crystal  space group  functional  predicted band gap including spin-orbit coupling [eV]
TaIrI4Br2F2  P1  ML-HSE  2.01
Ba6La2HfTe7S4  P-31m  ML-HSE  1.47